Properties predicted by machine learning for real and hypothetical materials (not first-principles results).

* SrSc2TiS6 (space group P212121): ML-r2SCAN meta-GGA hole effective mass mp* 0.90 m_0
* Ce₂Na₂O₂SeTe (space group P4mm): ML-r2SCAN meta-GGA hole effective mass mp* 40 m_0
* Bi₅Fe₅O₂₀Sr₃Zr (space group P2₁/c): ML-r2SCAN meta-GGA hole effective mass mp* 3.13 m_0
* CaSe₂Sn (space group I4₁/amd): ML-r2SCAN meta-GGA hole effective mass mp* 0.131 m_0
* Ba₃S₉Sb₄ (space group P2₁/c): ML-r²SCAN+rVV10 hole effective mass mp* 1.92 m_0
* CdH₃I₃S (space group Pm): ML-r²SCAN+rVV10 hole effective mass mp* 1.38 m_0
* O₄RhTa (space group Pmn2₁): ML-r²SCAN+rVV10 hole effective mass mp* 2.86 m_0
* CrO₈RbSe₂ (space group P3̄): ML-r²SCAN+U hole effective mass mp* 14.3 m_0
* Ca2AgAs (space group P21/m): ML-r2SCAN meta-GGA hole effective mass mp* 0.37 m_0
* LiO₁₈Sr₅V₅ (space group P4/mmm): ML-r2SCAN meta-GGA hole effective mass mp* 4.0 m_0
* H₁₇C₂₁SN₅O₂ (space group P2/m): ML-r²SCAN+rVV10 hole effective mass mp* 6.2 m_0
* NaMoO2(AsO4) (space group P-1): ML-r2SCAN meta-GGA hole effective mass mp* 7.1 m_0
* Ba4SiP4 (space group P-43n): ML-r²SCAN+rVV10 hole effective mass mp* 1.62 m_0
* SrZnSe2 (space group P-4m2): ML-r²SCAN+rVV10 hole effective mass mp* 0.93 m_0
* Ac₂Te₃ (space group Fddd): ML-r²SCAN+rVV10 hole effective mass mp* 0.97 m_0
* Cl₁₀Nb₃Se₁₀Sn₂ (space group Pmc2₁): ML-r²SCAN+rVV10 hole effective mass mp* 5.9 m_0
* C₃₄H₂₆O₄ (space group P1̄): ML-r²SCAN+rVV10 hole effective mass mp* 7.1 m_0
* Be2Ga4Te8PbSe (space group C2221): ML-r2SCAN meta-GGA hole effective mass mp* 0.53 m_0
* AgCuHgSe₄Sn (space group I4̄): ML-HSE06 with spin–orbit coupling hole effective mass mp* 0.64 m_0
* C12H16LiN4O4 (space group P21/c): ML-r²SCAN+rVV10 hole effective mass mp* 11.9 m_0
* C₁₉H₁₃CaF₂N₂O₂ (space group Cc): ML-r²SCAN+rVV10 hole effective mass mp* 12.4 m_0
* Ga₂S₄Zn (space group Fd3̄m): ML-r2SCAN meta-GGA hole effective mass mp* 0.94 m_0
* BrGeP (space group Pnma): ML-r²SCAN+rVV10 hole effective mass mp* 0.98 m_0
* Ga₂InLa₃N₆ (space group Cc): ML-r²SCAN+rVV10 hole effective mass mp* 1.52 m_0